Estimates for ideal, clean interfaces

| formula | functional | remark | result |
|---|---|---|---|
| Pnma Ni2Ge(101) on Pnma TiB(101) | surrogate r2SCAN+rVV10 | - | interface separation energy 4.3 J/m² |
| Fe(110)/CeO2(110) stack | surrogate r2SCAN+rVV10 | this method failed a lab check: a work of adhesion's change between two substrates | work of interfacial separation per unit area 1.9 J/m² |
| tetragonal Nb5Si3(101) deposited on orthorhombic Si2N2O(100) | surrogate r2SCAN+rVV10 | this method failed a lab check: work of separation | interface separation energy 3.4 J/m² |
| hexagonal ZrNi3(10-10) deposited on tetragonal Pd4Se(100) | surrogate r2SCAN+rVV10 | - | interface separation energy 4.1 J/m² |
| face-centered cubic Rh(111) deposited on cubic LaSb(100) | surrogate r2SCAN+rVV10 | - | interface separation energy 2.7 J/m² |
| Y(0001) on InTaO4(−111) (wolframite structure) | surrogate r2SCAN+rVV10 | this method failed a lab check: a work of adhesion's change between two substrates | work of interfacial separation per unit area 3.6 J/m² |
| tetragonal FePt(100) deposited on cubic ZrB12(110) | surrogate r2SCAN+rVV10 | - | interface separation energy 4.5 J/m² |
| orthorhombic ScSi(010) deposited on Cu3Au-type VIr3(111) | surrogate r2SCAN+rVV10 | - | interface separation energy 3.5 J/m² |
| Nb(110)/ZrO2-terminated BaZrO3(001) stack | surrogate r2SCAN+rVV10 | this method failed a lab check: a work of adhesion's change between two substrates | work of interfacial separation per unit area 1.7 J/m² |
| α-V3S(101) deposited on monoclinic Nb2O5(001) | surrogate r2SCAN+rVV10 | this method failed a lab check: work of separation | interface separation energy 2.2 J/m² |
| hexagonal K3Sb(0001) deposited on CrVO4-type InVO4(011) | surrogate r2SCAN+rVV10 | - | interface separation energy 0.9 J/m² |
| hexagonal Pt2Si3(0001) deposited on cubic Fe(100) | surrogate r2SCAN+rVV10 | - | interface separation energy 3.9 J/m² |
| Fm-3m YB12(111) on P63/mmc Ti3AlC2(0001) | surrogate r2SCAN+rVV10 | - | interface separation energy 8.2 J/m² |
| P4/mmm Ba2Nb5O9(001) on P4/mmm TaRu(110) | surrogate r2SCAN+rVV10 | - | interface separation energy 2.5 J/m² |
| orthorhombic RuB2(110) deposited on cubic GaP(110) | surrogate r2SCAN+rVV10 | this method failed a lab check: work of separation | interface separation energy 2.2 J/m² |
| hexagonal La(0001) deposited on corundum-type Cr2O3(0001) | surrogate r2SCAN+rVV10 | this method failed a lab check: work of separation | interface separation energy 3.1 J/m² |
| cubic CaTe(100) deposited on rhombohedral Ca2AsI(10-14) | surrogate r2SCAN+rVV10 | - | interface separation energy 0.9 J/m² |
| L12-ordered CuAu3(110) deposited on tetragonal LaCuOSe(100) | surrogate r2SCAN+rVV10 | this method failed a lab check: work of separation | interface separation energy 1.3 J/m² |
| Fm-3m ThP(100) on Pm-3m ThRh3(111) | surrogate r2SCAN+rVV10 | - | interface separation energy 2.9 J/m² |
| P-3m1 CaMg2Sb2(0001) on F-43m InP(111)B | surrogate r2SCAN+rVV10 | - | interface separation energy 1.2 J/m² |
| Fm-3m PrH2(111) on Cmcm TaB(010) | surrogate r2SCAN+rVV10 | - | interface separation energy 3.1 J/m² |
| Al(001)/TaB(101) stack | surrogate r2SCAN+rVV10 | this method has passed no lab check, and failed one on pairs that react | work of interfacial separation per unit area 3.1 J/m² |
| monoclinic Ta6S(10-1) deposited on pyrite-type PdAs2(110) | surrogate r2SCAN+rVV10 | - | interface separation energy 2.9 J/m² |
| tetragonal ZrSiSe(001) deposited on ε-Ni3N(11-21) | surrogate r2SCAN+rVV10 | - | interface separation energy 1.2 J/m² |